Machine-learning estimates, not calculations

| compound | theory | remark | work of separation [J/m²] |
|---|---|---|---|
| magnesium bromide (0001) on calcium orthostannate (010) | ML-predicted r2SCAN+rVV10 | - | 0.32 |
| PdCoO₂(011̄2) on Ti₃InN(100) | ML-predicted r2SCAN+rVV10 | - | 3.6 |
| NbAu₂(112̄0) on hexagonal yttrium disilicide (101̄1) | ML-predicted r2SCAN+rVV10 | - | 2.65 |
| RbHoS₂(0001) on Ag₂BaSnS₄(010) | ML-predicted r2SCAN+rVV10 | - | 0.28 |
| P4/mmm CuAu(101) on Ccce AuSn4(001) | ML-predicted r2SCAN+rVV10 | - | 1.6 |
| beryllium sulfide (100) on barium hexafluorostannate (011̄2) | ML-predicted r2SCAN+rVV10 | - | 1.01 |
| thallium bromide (100) on barium telluride (100) | ML-predicted r2SCAN+rVV10 | - | 0.29 |
| Cmcm BaPd(010) on Cmcm NiB(010) | ML-predicted r2SCAN+rVV10 | - | 1.38 |
| TaNi₃(001) on Ca₃BiN(110) | ML-predicted r2SCAN+rVV10 | this method failed a lab check: work of separation | 1.49 |
| cesium fluoride (100) on barium stannate (110) | ML-predicted r2SCAN+rVV10 | - | 0.45 |
| TiW(100) [bcc (100)] on yttrium diboride (101̄0) | ML-predicted r2SCAN+rVV10 | - | 7.26 |
| zinc(0001) on a Si-terminated trimolybdenum silicide (110) substrate | ML-predicted r2SCAN+rVV10 | this method has passed no lab check, and failed one on pairs that react | 1.88 |
| AlTi₄N₃(0001) on germanium difluoride (101) | ML-predicted r2SCAN+rVV10 | this method failed a lab check: work of separation | 2.58 |
| Be(0001) on In2O3(110) (bixbyite structure) | ML-predicted r2SCAN+rVV10 | this method failed a lab check: a work of adhesion's change between two substrates | 2.56 |
| rhodium(001) on a tantalum(V) nitride (110) substrate | ML-predicted r2SCAN+rVV10 | this method failed its lab check | 2.48 |
| barium fluoride (111) on lead iodide (0001) | ML-predicted r2SCAN+rVV10 | - | 0.25 |
| Zn(0001) on SrO-ended SrTiO3(001) (cubic perovskite structure) | ML-predicted r2SCAN+rVV10 | this method failed a lab check: a work of adhesion's change between two substrates | 0.66 |
| Cu₃Au(111) on a niobium pentoxide (110) substrate | ML-predicted r2SCAN+rVV10 | this method failed a lab check: a work of adhesion's change between two substrates | 0.93 |
| YPt₃(111) on vanadium nitride (100) | ML-predicted r2SCAN+rVV10 | - | 2.22 |
| magnesium(0001) on NaInSe₂(112̄0) | ML-predicted r2SCAN+rVV10 | this method failed a lab check: work of separation | 1.03 |
| niobium tetratelluride (100) on strontium yttrium oxide (001) | ML-predicted r2SCAN+rVV10 | this method failed a lab check: work of separation | 0.62 |
| gallium(010) on a potassium magnesium fluoride (110) substrate | ML-predicted r2SCAN+rVV10 | this method failed a lab check: a work of adhesion's change between two substrates | 0.34 |
| TaNi₂(001) on lanthanum bismuthide (100) | ML-predicted r2SCAN+rVV10 | - | 2.17 |
| bismuth oxyfluoride (001) on LiC(011) | ML-predicted r2SCAN+rVV10 | - | 0.64 |